A fitted model's guesses (not calculations)

With ML-r2SCAN+U, we obtain for Ag<sub>4</sub>Cr<sub>11</sub>Rb<sub>3</sub>F<sub>39</sub> (space group P6/mmm) (at T = 300 K) a κ<sub>lat</sub> (grain size 100 nm) of 1.13 W/mK.

With ML-r²SCAN, we obtain for HgSn<sub>12</sub>CaO<sub>23</sub> (space group P1) a vibrational free energy at 100 K of 61.0 meV/atom.

With ML-r²SCAN, we obtain for In<sub>3</sub>Te<sub>4</sub>Ge<sub>2</sub> (space group P-62m) a Young's modulus (Y) of 35.0 GPa.

Calculations on CaSn4Se5 (space group R3) with ML-r²SCAN yield a density ρ of 5.27 g/cc.

With ML-r²SCAN, we obtain for BeP<sub>6</sub>N<sub>12</sub>H<sub>4</sub> (space group Cmce) a band strength A of the most intense IR absorption of 4600 km/mol.

With ML-r²SCAN, we obtain for Hf<sub>3</sub>Y<sub>4</sub>O<sub>12</sub> (space group P-1) a cohesion energy of 7.56 eV/atom.

Calculations on Fd-3m ZnGa2O4(110) on Pm-3m RbCaF3(110) with ML-r2SCAN+rVV10 yield an interface dipole of 1.35 eV.

With ML-r2SCAN+rVV10, we obtain for V<sub>3</sub>Sb (100) deposited on SrCaSn (001) an interface dipole of 1.00 eV.